{"compound": "Na2HfTe3", "space_group": "C2/m", "system": "(001) surface", "method": "ML-r2SCAN", "surface energy σ [J/m²]": 0.35}
{"compound": "Ag1 Cd1 O6 P1 Ti1", "space_group": "R3", "method": "ML-HSE06", "remark": "without LO-TO splitting", "top zone-centre optical mode [cm⁻¹]": 973}
{"compound": "In1 N5 Zr3", "space_group": "Pbam", "system": "neutral In vacancy, under indium-rich conditions", "method": "ML-r2SCAN", "formation enthalpy [eV]": 3.45}
{"compound": "R-3c NdAlO3(11-20) deposited on F-43m ZnSe(110)", "method": "ML-r2SCAN+rVV10 with HSE06 band edges", "remark": "4f levels left out", "band offset VBM(NdAlO3) − VBM(ZnSe) [eV]": -2.59}